All values below are estimates from a machine-learned model of what the named method would give, not calculations or measurements. Some random noise has been added.

For CuPd(110) bonded to β-YF3-type YF3(001) with 4.6e14 B atoms per square centimetre in between (remark: not checked against measurements), the work of separation expected from ML-estimated r2SCAN is 0.64 J/m².
The short answer is that the ML-estimated r2SCAN relaxed interfacial work of separation for CoAl(110) deposited over 7.7e14 atoms/cm² of P on C54-type TiSi2(001) (remark: not checked against measurements) is 1.7 J/m2.
ML-estimated r2SCAN+rVV10 puts the work of separation (relaxed, with the impurity staying on whichever surface gives the lower energy) for Ir(111)/Al-ended 312 MAX-type Ti3AlC2(0001) with 1.1e15 H atoms per square centimetre between film and substrate (remark: this method has passed no lab check, and failed one on pairs that react) at 3.2 J/m².
The entry for a film of Cu(111) on TiO2-ended SrTiO3(001) (cubic perovskite structure) with Al at a coverage of 2/3 ML at the interface (remark: this method failed a lab check: a work of adhesion's change between two substrates) records the ML-estimated r2SCAN+rVV10 relaxed separation work as about 1.3 J/m².
Using ML-estimated r2SCAN+rVV10, we find that the separation energy per unit area (after relaxation, impurity kept on the side that minimizes the energy) for B-ended W2B(001) (CuAl2 structure) coated with Zn(0001), with N at 0.40 monolayer coverage at the boundary (remark: this method has passed no lab check, and failed one on pairs that react) is 0.92 J/m².
At the ML-estimated r2SCAN level, the interfacial segregation energy for the CaGe/Si(001) interface with Mg substituting for Si (remark: an idealized interface) is -1.84 eV.
If ML-estimated r2SCAN+rVV10 is used for Ni(111) on tetragonal zirconia-type ZrO2(001) with Mn at a coverage of 1/4 ML trapped beneath the film (remark: this method failed a lab check: a work of adhesion's change between two substrates), the resulting relaxed work of separation (impurity left on the energetically preferred surface) is 1.5 J/m2.
